Estimates, from a fitted model

# ML-estimated Young's modulus [gigapascals]; ML-estimated volume modulus [gigapascals]; ML-estimated enthalpy of formation [eV/atom]; ML-estimated thermal conductivity [W m⁻¹ K⁻¹]; ML-estimated Debye temperature [K]
Ge8Hf3Ta, 207 134 -0.52 15 359
Al2Ir, 250 178 -0.83 51 413
Mo0.58Pd0.42, 252 241 -0.10 28 376
Eu2S3, 85 81 -2.18 1.9 264
Cr0.8P0.2N0.97, 377 246 -0.67 10 733
Zr0.79Ti1.21O4, 231 171 -3.46 3.6 621
Pr0.24Ho2.76NbO7, 195 140 -3.64 0.9 432
Ti0.4Hf0.6B2, 558 251 -1.09 100 836
Sc0.2Mg0.8, 60 43.9 -0.07 35 380
In0.9499Si0.0501, 24.4 41.6 -0.02 34 128
Ba0.92Ni4Sn1.31Sb10.69, 108 78 -0.30 10 254
V2.4Ga1.6N0.86, 253 182 -0.66 5.7 478
CuS0.9Se0.1, 64 77 -0.26 4.8 275
BNaO6Sr2Te, 73 59 -2.49 1.2 327
Mo2Ni5Sc, 230 193 -0.22 22 428
CaSiZn, 99 60 -0.46 4.1 400
Ti0.3W0.7C, 521 367 -0.41 33 620
Nb7Ni6, 237 208 -0.23 14 386
B7Nb6Pd16, 202 217 -0.47 15 306
P2Rb4Zn (#166), 19.1 17.5 -0.50 1.2 161
Hf2O7Sm2, 235 175 -3.84 2.0 459
Al4Ge4Nd3, 115 81 -0.65 19 345
PtSi2, 188 171 -0.44 30 361
yttrium dichloride (YCl2), 38.9 28.0 -2.30 3.9 239